compound  symmetry  case  method  remark  result
TlAlMo₂O₈ (thallium aluminum molybdate)  P3̄m1  -  ML-r2SCAN meta-GGA  -  ε_∞ 3.23
Fe2TiS4  P-3m1  -  ML-r2SCAN meta-GGA  -  predicted E_g 0.00 eV
film of TiSi(210) [Pnma] on SrV₂O₆(101) [Pnma]  -  -  ML-r²SCAN+rVV10 with HSE06 band edges  this method failed a lab check  n-type barrier height 0.49 eV
Al₀.₃₇₅Ga₀.₆₂₅P₀.₅Sb₀.₅/GaAs heterojunction, coherently strained to (110)-oriented GaAs  -  -  ML-HSE06 with spin–orbit coupling  this method failed a lab check  CBO (GaAs − Al₀.₃₇₅Ga₀.₆₂₅P₀.₅Sb₀.₅) -0.03 eV
melt-quenched amorphous Zn-Ge-O (cation ratio Zn:Ge = 55:45)  -  -  ML-r²SCAN+rVV10  a learned potential made the glass  gravimetric density 4.95 g/cc
Ba₆Ti₃Te₂O₁₈  P2₁  -  ML-r2SCAN meta-GGA  -  ε_∞ 4.17
Co₂Ga₄O₉  C2/m  -  ML-r²SCAN0  without LO-TO splitting  maximum zone-center phonon frequency (no LO-TO splitting) 815 cm^-1
CuPd(110)/YF₃(001) (β-YF3 structure) interface  -  -  ML-r²SCAN+rVV10 with HSE06 band edges  -  n-type barrier height 4.82 eV
K₂NaInAs₂  Ibam  -  ML-HSE06 hybrid DFT  without LO-TO splitting  maximum zone-center phonon frequency (no LO-TO splitting) 220 cm^-1
LaCo₂AlO₅  P6₃/mmc  -  ML-r²SCAN+U  -  shear modulus of elasticity 55 GPa
GaY(AsO₄)₂  I4̄m2  -  ML-r²SCAN+U and HSE06  -  ε_∞ 3.41
AlSb₀.₈₁₂₅As₀.₁₈₇₅/Al₀.₂₅In₀.₇₅As heterojunction, coherently strained to (001)-oriented InP₀.₇₅Sb₀.₂₅  -  -  ML-HSE06 with spin–orbit coupling  this method failed a lab check  VBO (AlAs₀.₁₈₇₅Sb₀.₈₁₂₅ − In₀.₇₅Al₀.₂₅As) 0.24 eV
AuIn₂(111)–1L-GaS interface  -  -  ML-r²SCAN+rVV10  -  unrelaxed work of separation W_sep 0.28 J m⁻²
melt-quenched amorphous Al-Zr-Hf-Si-O (cation ratio Al:Zr:Hf:Si = 45:25:23:7)  -  -  ML-r2SCAN meta-GGA  a learned potential made the glass  ε_s 14.2
Ni₂SiO₄ (nickel orthosilicate)  Cmc2₁  O vacancy defect  ML-HSE06 hybrid DFT  further charges may be stable  E(1+/0) - E_VBM 2.16 eV
Mg(0001) on TiSi2(111) (C54 structure)  -  -  ML-r²SCAN+rVV10  this method failed a lab check  work of separation W_sep 1.55 J m⁻²
TiAl3 on H-terminated diamond(111)  -  -  ML-r2SCAN meta-GGA  -  interface energy per unit area 0.71 J m⁻²
Mo(110)/AlPO₄(101̄2) (berlinite structure) interface  -  -  ML-r²SCAN+rVV10  this method failed a lab check  work of separation W_sep 1.28 J m⁻²
RuNiPt2  Pmmn  -  ML-r2SCAN meta-GGA  -  predicted E_g 0.00 eV
CoNi2Ag2Ir6O  C2/m  -  ML-r2SCAN meta-GGA  -  ΔH_f 0.01 eV per atom
BaSr2HgGeAuSe10  I222  -  ML-r²SCAN+rVV10  without LO-TO splitting  maximum zone-center phonon frequency (no LO-TO splitting) 291 cm^-1
GaAs0.5625P0.4375/In0.5Ga0.5As0.125P0.875 on InAs(001)  -  -  ML-HSE06 with spin–orbit coupling  this method failed a lab check  CBO (In₀.₅Ga₀.₅As₀.₁₂₅P₀.₈₇₅ − GaAs₀.₅₆₂₅P₀.₄₃₇₅) 0.12 eV
Na₄HoPSe₂S₄  P3₁  at 300 K  ML-r2SCAN meta-GGA  -  isotopically pure lattice thermal conductivity 0.71 W/m·K
AmB₄O₇  Pmn2₁  -  ML-r²SCAN0  -  total (electronic + ionic) dielectric constant 9.1